Rough figures, taken from calculations and perturbed at random.

For the complex formed by an As substitutional and an interstitial Ni atom (As_Si–Ni_i) in silicon (Si) (remark: As_Si–Ni_i(0) is lower with its parts further apart), the approximate hybrid DFT (HSE06) binding energy of the complex (neutral defects, > 0 is attractive) is about 0.1 eV.
Question: For the Si0.5Sm0.5O1.27N0.32/GaN heterojunction (remark: a learned potential made the glass; this method failed a lab check: barrier for electrons; 4f levels left out), what is the CBO (Si0.5Sm0.5O1.27N0.32 relative to GaN) in approximate r²SCAN with hybrid band edges? Answer: about 2.13 eV.
In the case of a HfO2 (111) (Fm-3m)/BaZnO2 (0001) (P3_121) stack, the CBO (HfO2 relative to BaZnO2) from approximate r²SCAN+rVV10 with HSE06 band edges is about -0.7 eV.
For reference, the approximate hybrid DFT (HSE06) segregation energy relative to bulk silicon for Pb in place of Ge or Si at the interface of Si0.5Ge0.5 on Si(001) (1.69×10¹⁴ per cm²) (remark: the alloy is an ordered stand-in) is about -0.06 eV.
The entry for the complex formed by Ti replacing Zr and a Zr-site vacancy (Ti_Zr–V_Zr) in baddeleyite (zirconium dioxide) (remark: the host may rearrange around Ti_Zr–v_Zr(-2); Ti_Zr–v_Zr can rearrange into a lower defect) records the approximate hybrid DFT (HSE06) metastable transition level ε(1−/2−) measured down from the CBM as about 3.02 eV.
The CBO (PbBi2Te4 relative to HfS2) obtained with approximate r²SCAN+rVV10 with HSE06 band edges for a PbBi2Te4/HfS2 heterobilayer is -0.29 eV.
In approximate HSE06 (VASP, unrelaxed, k points: 2), the energy change on segregation from the bulk associated with sample 13 of the a-Ti0.50(Si,Ge)0.50/Si0.5Ge0.5 contact stack with Ga-for-Ge substitution in the amorphous layer (site 1, local environment: 5 Ti, 1 Ge) is -0.9 eV.
For reference, the approximate DFT (r2SCAN) Em (3D) for Ta migration by the vacancy mechanism in Ir (Fm-3m, fcc, on Ir's site, paired with a vacancy of Ir) is 2.34 eV.
Within the approximate DFT (r2SCAN) approximation, the ΔE (main interface site → interstitial site in bulk Si0.5Ge0.5) for interstitial chlorine at the interface of Si0.5Ge0.5 grown on (110)-oriented silicon (1.19×10¹⁴ per cm²) (remark: the alloy is an ordered stand-in) takes the value 0.0 eV.
Next is Si0.5Ge0.5 contacted by amorphous Ti0.50(Si,Ge)0.50 (sample 4) with Se in place of Ge at site 3 of plane 5 (neighboring atoms: 1 Ge, 3 Si), where approximate r²SCAN (VASP, relaxed) puts the energy change on segregation from the bulk at about -0.45 eV.
Note on the As-on-Si defect in atomic layer 4 (site 1, next to 4 Si atoms) of the Si/amorphous Ti0.50Si0.50 junction, wide sample 1: ΔΦBn with approximate r²SCAN (VASP, relaxed) is about -0.2 eV.
In approximate r²SCAN (Ansatz, on a learned potential's structure, mesh ang: 32), the average segregation energy per defect associated with a (10-15) ruthenium grain boundary decorated with C interstitials in voids 1 and 2 and a substitutional O atom on the compressed lattice site is -1.59 eV.
